monoclinic K2HfHF7 (space group P21/m) / ML-HSE / bandgap calculated with spin–orbit coupling (SOC) 9.05 eV
tetragonal ScRh5Sn4 (space group I4mm) / ML-r²SCAN / bulk modulus −V(∂P/∂V) 152 GPa
monoclinic C14H14MnLi2O5Se2 (space group C2/c) / ML-r2SCAN+rVV10 / energy difference from the first conduction band to the next with the same spin 0.02 eV
orthorhombic YbGa (space group Cmcm) / ML-r²SCAN / solar absorptivity of the opaque material 43.0 %
tetragonal HfSc3Ge4Ir2 (space group P4/mbm) / ML-r²SCAN / stiffness matrix element C12 98 GPa
orthorhombic Mg5Sc3Ga2Ag6 (space group Cmmm) / ML-r²SCAN / Poisson's ratio 0.315
Sr2Ca3In6Bi9 (space group P4/mmm) / ML-r2SCAN+rVV10 / optical dielectric constant (real part, 633 nm) -6.9
orthorhombic ordered BaS0.8Se0.2 (space group Immm) / ML-r2SCAN+rVV10 and r2SCAN / hole polaron binding energy 89 meV